Surrogate-model predictions

monoclinic hafnium dioxide, C_i-Li_i complex | ML-predicted HSE06 (remark: shallow levels aren't counted) | (2+/+) thermodynamic transition level below the conduction band edge: 2.95 eV
monoclinic ZrO2 in P21/c, C on Zr's site next to Cu on Zr's site | ML-HSE06 (remark: shallow levels aren't counted) | (3+/2+) thermodynamic transition level above the valence band edge: 0.43 eV
4H-silicon carbide, diffusion of Si-site Re via Si vacancies, doubly positive | estimated r2SCAN | migration barrier: 5.03 eV
wurtzite GaN in P63mc, Sb on Ga's site next to Zn on Ga's site | estimated HSE06 | pair binding energy for Sb_Ga^{2+} + Zn_Ga^{-} ⇌ (Sb_Ga-Zn_Ga)^{+} (energy released on pairing): 0.94 eV